Machine-learning estimates for known or invented materials

According to ML-r²SCAN+rVV10, VP3Se4 [Cmc21] (at 300 K) has an isochoric heat capacity of 1.6 MJ/(m³ K).